Estimates, from a fitted model

Columns: ML-estimated elastic constant C44 [GPa]; ML-estimated volume per atom [Å³ per atom]; ML-estimated bulk modulus [GPa]; ML-estimated thermal conductivity [W/(cm K)]
Cu0.01Zn0.99O (P63mc), 40.1 12.0 141 0.32
Ba1.8Cu0.2MnAg1.854Se2O2, 34.3 19.7 62 0.012
Ag1 Ho1 Mg2 Sn2, 41.7 23 57 0.09
Ta0.98Nb0.02N0.927, 202 10.8 340 0.61
ZrAlGe9Os6Pt2, 72 15.7 205 0.026
F2, 1.66 15.2 4.01 0.023
Ba1 F3 Rb1, 14.0 22 38.0 0.019
Ca0.4Mg0.6F2 (P42/mnm), 43.9 12.4 84 0.065
F6 Li3 Tl1, 29.0 11.1 50 0.019
Nb0.3Mo0.7, 79 16.3 239 1.0
Si0.3Au0.7, 32.0 16.6 134 0.26
Br3 Cl4 K1, 4.25 31 9.1 0.0077
Co0.92Sn0.08, 103 11.8 171 0.37
F7 Na3 Pd1, 21.9 12.9 36.8 0.016
Sn4Sb0.53P2.12, 34.6 25 48.0 0.13
Ge1 Ir3, 101 14.1 303 0.060